# Approximate values from a learned model for possibly hypothetical materials

With ML-r2SCAN+rVV10, we obtain for Pnma Pd3B (010) on a F-43m GaAs (111)A substrate, fit 2 (remark: this method failed a lab check) a work of separation of 2.2 J/m².

With ML-r2SCAN+rVV10, we obtain for Fm-3m Au (111) on a R-3m RbNdSe2 (10-14) substrate, fit 2 (remark: this method failed a lab check) a work of separation of 0.9 J/m².